To the reader: each result here is what a machine-learned model estimates the named functional would give, not a calculation or measurement. Some random noise has been added.

The segregation energy that ML-estimated r2SCAN assigns to an interface between amorphous SiO2 and SiGe3(001) containing a single scandium interstitial (remark: an idealized interface; a learned potential made the glass) is about -4.3 eV.
The ML-estimated r2SCAN value of the interface segregation energy for a substitutional tin atom located at the Ge(001)/PdCu boundary (remark: an idealized interface) is -0.4 eV.
Result for an interstitial palladium atom at the interface that Ge(111) forms with TiSi (remark: an idealized interface), ML-estimated r2SCAN level, interface segregation energy: -1.7 eV.
ML-estimated r2SCAN interface segregation energy (referenced to the dopant inside the semiconductor, negative if the best interface site attracts it) for magnesium at a site normally held by Ge at the boundary between Ge(001) and a film of amorphous Zr0.2Ti0.8O2 (remark: an idealized interface; a learned potential made the glass): -2.9 eV.
Applied to one zirconium atom in an interstitial position at the Ga (α-gallium)/Si(001) interface (remark: an idealized interface), ML-estimated r2SCAN gives the dopant segregation energy (positive if the dopant prefers the semiconductor interior to every interface site) as about -2.6 eV.
For the C_Ge substitutional defect at the Ge(110) face beneath a layer of GdSi (remark: an idealized interface), the ML-estimated r2SCAN segregation energy per atom (most stable interface position minus a position inside the semiconductor) is about -1.8 eV.
ML-estimated r2SCAN puts the interfacial segregation energy for the phosphorus-on-Si substitution at the boundary between Si(110) and a film of HfW2 (remark: an idealized interface) at -1.2 eV.
Going by ML-estimated r2SCAN, the dopant segregation energy for indium on the Ge sublattice at an interface site in the amorphous Ho0.7Si0.3O1.41N0.16/Ge(001) stack (remark: an idealized interface; a learned potential made the glass) should be about -0.2 eV.
In ML-estimated r2SCAN, the best-site segregation energy (interface minus semiconductor interior) associated with one zinc atom in place of a host Si atom at the interface between TiN and Si(001) (remark: an idealized interface) is -2.21 eV.
In ML-estimated r2SCAN, the minimum segregation energy (interface minus semiconductor interior, at the most favourable site) associated with an extra copper atom between lattice sites at the Mg/Si(110) interface (remark: an idealized interface) is -1.20 eV.
